# Estimates from a network trained on simulations for materials that may not exist

Calculations on Ni(AlF4)F (C2/c) with ML-r2SCAN+U and HSE06 yield a high-frequency relative permittivity of 2.08. With ML-r²SCAN, we obtain for tetragonal Pd3Au2Zn (P4/mmm) an incompressibility of 165 GPa. With ML-r2SCAN+rVV10, we obtain for Cu(111) [Fm-3m] on a ScTaO4(010) [P2/c] substrate (remark: this method failed a lab check) a separation work of 0.86 J m⁻². Calculations on Te-As-In glass (20 at.% As and 18 at.% In, balance Te) with ML-r²SCAN (remark: a learned potential made the glass) yield a static k value of 24.9. Calculations on a Mg_Bi center in triclinic Y3BiO7 (P-1) with ML-r2SCAN with HSE06 band edges (remark: further charges may be stable) yield a (−/0) CTL above the VBM of 1.08 eV. With ML-HSE06 + spin-orbit coupling, we obtain for the junction between InxGa1−xAs (x = 0.5) and AlAs1−xSbx (x = 0.0625), pseudomorphic on GaAs(110) (remark: this method failed a lab check) a CBM of the second layer relative to the first layer of 0.34 eV. Calculations on the junction between KTaO3 and PbSnxTi1−xO3 (x = 0.5), pseudomorphic on BaSnO3(001) with an ML model of a dielectric-dependent hybrid + spin-orbit coupling (remark: this method failed a lab check) yield a VBM of the first layer relative to the second layer of -0.60 eV. Calculations on Bi6TePt2S (Immm) with ML-r2SCAN+rVV10 yield a ΔHf of -0.21 eV/atom. Calculations on tin silicon indium hafnium oxide glass (Si/(Sn+Si+In+Hf) = 0.33, In/(Sn+Si+In+Hf) = 0.15, Hf/(Sn+Si+In+Hf) = 0.04) with ML-r²SCAN (remark: a learned potential made the glass) yield a static k value of 10.9. With ML-r²SCAN, we obtain for monoclinic CsSr2TcO6 (P21/c) a ΔHf of -2.26 eV/atom. With ML-r²SCAN, we obtain for monoclinic BaSrAs2O7 (P21/c) (T/K = 300) an isotopically pure κph of 1.08 W m⁻¹ K⁻¹. With an ML model of the study of a defect (r2SCAN, against HSE06's band edges), we obtain for a F_Se center in tetragonal lead selenide (I4/mmm) (remark: further charges may be stable) a formation energy of the defect with the Fermi level at mid-gap, under growth conditions that favour it of 0.33 eV. With ML-r²SCAN, we obtain for Ca3PtAu2 (Cmmm) an unscreened plasma frequency of 5.78 eV. With ML-r²SCAN, we obtain for tetragonal barium selenite (P4) a modulus of rigidity of 22.3 GPa. Calculations on cubic Co4Al3Si (Im-3m) with ML-r²SCAN yield an incompressibility of 206 GPa. Calculations on a stack of two PdVS4 monolayers with ML-r2SCAN+rVV10 (remark: this method failed a lab check) yield an interfacial work of separation of 0.381 J m⁻². With ML-HSE06 + spin-orbit coupling, we obtain for the junction between ZnS1−xTex (x = 0.0625) and InxAl1−xP (x = 0.5), pseudomorphic on Ge(001) (remark: this method failed a lab check) a VBM of the first layer relative to the second layer of -0.27 eV. Calculations on Te-Ge-Se-Ta glass (31 at.% Ge, 16 at.% Se and 9 at.% Ta, balance Te) with ML-r2SCAN+rVV10 (remark: a learned potential made the glass) yield an energy of formation of -0.10 eV/atom. Calculations on trigonal Ca4Ga21Pd2Pt2Rh (P3m1) with ML-r²SCAN yield an incompressibility of 83 GPa. Calculations on GeTe4 glass with ML-r2SCAN+rVV10 (remark: a learned potential made the glass) yield a mass per unit volume of 5.45 g/cm^3. With ML-r2SCAN+rVV10, we obtain for orthorhombic Li6MnIr12Ru (F222) a modulus of rigidity of 98 GPa. Calculations on a Zr_Al center in hexagonal aluminum nitride (P63mc) with ML-r²SCAN (remark: further charges may be stable) yield a (−/0) CTL above the VBM of 5.21 eV. With ML-r2SCAN+rVV10, we obtain for a (102)-oriented surface of tetragonal Sr2OTe (P4/nmm) a surface formation energy of 0.65 J m⁻². With ML-r²SCAN, we obtain for monoclinic La2Pd8B (P21/m) a modulus of rigidity of 38.6 GPa. Calculations on I4/mcm W5Si3(100) on Cmc21 Ag2GeS3(100) with ML-r2SCAN+rVV10 with HSE06 band edges (remark: this method failed a lab check) yield an n-type Schottky barrier of 0.60 eV. Calculations on Si(100) [Fd-3m] on a TbPO4(110) [I41/amd] substrate with ML-r2SCAN+rVV10 (remark: this method failed a lab check) yield a separation work of 0.79 J m⁻². With ML-r2SCAN+U, we obtain for hexagonal Ca11Mn3InGeO17 (P63/m) (remark: without LO-TO splitting) a highest-frequency Γ mode without LO–TO splitting of 650 cm^-1. Calculations on BaHf0.75Ti0.25O3/KTa0.75Sb0.25O3 on CaSnO3(001) with an ML model of a dielectric-dependent hybrid + spin-orbit coupling (remark: this method failed a lab check) yield a CBM of the second layer relative to the first layer of -0.54 eV. With ML-r²SCAN, we obtain for tetragonal Ce2FeMnP2O2 (P-4m2) an unscreened plasma frequency of 0.81 eV. With ML-r²SCAN, we obtain for a dilute Si solute in Pd (Fm-3m) an enthalpy of dissolution of the solute from its elemental form of -1.83 eV. Calculations on a (011)-oriented surface of monoclinic C6O2F12 (P21/c) with ML-r²SCAN yield an IP of 8.40 eV. Calculations on cubic Dy3SnSc (Pm-3m) with ML-r²SCAN yield an incompressibility of 56 GPa.